ML-DFT-r2SCAN predicts that the (310) surface of AgNi2S4 in Fd-3m has a γ_surf of 0.65 J/m^2.
an ML model of the study of adsorption in HSE06 (starting from r2SCAN's structures) predicts that a trigonal Pb₂AsSe₃(0001) slab in P3̄m1, #164 has a DFT-HSE06 adsorption energy of atomic hydrogen of 0.42 eV.
ML-r2SCAN+rVV10 with HSE06 band edges predicts that the Pt₃Sn(111)–Sr₂TiO₄(001) (K2NiF4 structure) interface has a Schottky barrier to the conduction band of 1.11 eV.
ML-DFT-r2SCAN gives monoclinic NbMg₁₅Si₁₆O₄₈ in Cm, #8 an E_form of -2.91 eV/atom.